Machine-learning estimates, not calculations

Fm-3m Al(100) on Pm-3m NbIr3(100) by ML-predicted r2SCAN+rVV10 => work of separation W_sep 6.41 J/m²
Ti-terminated titanium tin carbide (0001)–potassium(110) interface by ML-predicted r2SCAN+rVV10 (remark: this method has passed no lab check, and failed one on pairs that react) => work of separation W_sep 0.92 J/m²
Ru-terminated ruthenium monosilicide (111)–lanthanum(111) interface by ML-predicted r2SCAN+rVV10 (remark: this method has passed no lab check, and failed one on pairs that react) => work of separation W_sep 3.63 J/m²
yttrium phosphide (100) [Fm-3m] grown on strontium fluoride (110) [Fm-3m] by ML-predicted r2SCAN+rVV10 (remark: this method failed a lab check: work of separation) => work of separation W_sep 0.91 J/m²
rhodium silicide (100) [P2_13] grown on tantalum disilicide (10-11) [P6_422] by ML-predicted r2SCAN+rVV10 => work of separation W_sep 3.37 J/m²
ruthenium(0001) [P6_3/mmc] grown on niobium(110) [Im-3m] by ML-predicted r2SCAN+rVV10 => work of separation W_sep 5.46 J/m²
silver(111) [Fm-3m] grown on rubidium tetrafluoroaluminate (001) [P4/mbm] by ML-predicted r2SCAN+rVV10 (remark: this method failed a lab check: work of separation) => work of separation W_sep 0.16 J/m²
FeNi(001) [P4/mmm] grown on RuIn3(001) [P4_2/mnm] by ML-predicted r2SCAN+rVV10 (remark: this method failed a lab check: work of separation) => work of separation W_sep 2.39 J/m²
Pt2Si3(10-10) [P6_3/mmc] grown on Y3Ge5(001) [Fdd2] by ML-predicted r2SCAN+rVV10 => work of separation W_sep 1.79 J/m²
lead selenide (111) [Fm-3m] grown on bismuth oxyselenide (101) [I4/mmm] by ML-predicted r2SCAN+rVV10 => work of separation W_sep 0.37 J/m²
Cmcm MgTi2O5(001) on Pmc21 AlGaN2(100) [wurtzite (11-20)] by ML-predicted r2SCAN+rVV10 => work of separation W_sep 1.53 J/m²
Zr3Al3C5(0001) [P6_3/mmc] grown on RbHoS2(0001) [R-3m] by ML-predicted r2SCAN+rVV10 (remark: this method failed a lab check: work of separation) => work of separation W_sep 0.3 J/m²
lutetium niobate (010) [C2/c] grown on Sc4C3(100) [I-43d] by ML-predicted r2SCAN+rVV10 => work of separation W_sep 1.84 J/m²
calcium oxide (001)–aluminum(111) interface by ML-predicted r2SCAN+rVV10 (remark: this method failed a lab check: a work of adhesion's change between two substrates) => work of separation W_sep 0.94 J/m²
Pnma NdRhO3(100) on P21/c LaTaO4(100) by ML-predicted r2SCAN+rVV10 => work of separation W_sep 1.62 J/m²
P6/mmm TaB2(0001) on I4/mmm Sr2TiO4(001) by ML-predicted r2SCAN+rVV10 (remark: this method failed a lab check: work of separation) => work of separation W_sep 1.37 J/m²